# Learned estimates of DFT results for real and hypothetical materials

compound & symmetry & theory & remark & result \\
\hline
Li2Ti6O13 & C2/m & ML-DFT (r2SCAN) & without LO-TO splitting & highest zone-center phonon frequency 914 cm⁻¹ \\
CuSe & F-43m & ML-r²SCAN, from the Fermi surface & - & mean plasma frequency 5.99 eV \\
ZnHgTe2 & No. 122 & ML-hybrid DFT (HSE06) & - & predicted band gap 1.05 eV \\
RbAcW2O8 & No. 15 & ML-r²SCAN+U & - & predicted band gap 4.30 eV \\
MgWVO4 & P21 & ML-r²SCAN+U & - & mean electron effective mass 3.7 electron masses \\
Y5Sc5Sn6 & No. 38 & ML-DFT (r2SCAN) & - & bulk modulus 72 GPa \\
AlCu3AgHg3F16 & No. 12 & ML-DFT (r2SCAN) & - & bulk modulus 65 GPa \\
YPd8Sn2 & No. 12 & ML-DFT (r2SCAN) & - & predicted band gap 0.00 eV \\
Ge4As2Te7(0001)/A15 W(100) & - & ML-r²SCAN+rVV10 & this method failed a lab check & work of separation 2.61 J/m² \\
Ag2MgGeTe4 & No. 82 & ML-DFT (r2SCAN) & - & bulk modulus 41.8 GPa \\
Sc4Sn2Pd9Pt20Pb & Fmmm & ML-hybrid DFT (HSE06) & - & predicted band gap 0.00 eV \\
P-3m1 TiTe2(0001) on Pnma Sb2S3(100) & - & ML-r²SCAN+rVV10 & this method failed a lab check & work of separation 0.24 J/m² \\